# Predictions of a model fitted to DFT for materials that may not exist (not calculations)

Compound	Space group	System	Functional	Remark	Charge-state transition level (-/0) referenced to the VBM [eV]
Al4 Ga3 N8 Rh1	Cmmm, no. 65	N on the Ga site (N(Ga))	ML-r²SCAN with HSE06 band edges	further charges may be stable	1.45